ML estimates for known or invented materials

[ML-r2SCAN meta-GGA] CsInHP3O10 (space group P2/c, monoclinic): bulk modulus = 38.8 GPa
[ML-r2SCAN meta-GGA] V3B2 (space group Fddd, orthorhombic): bulk modulus = 263 GPa
[ML-r2SCAN+rVV10] Ca2Y4ZnAu2C3 (space group Pmm2, orthorhombic): bulk modulus = 73 GPa
[ML-r2SCAN+rVV10] BiTeO2Cl (space group I4mm, tetragonal): bulk modulus = 52 GPa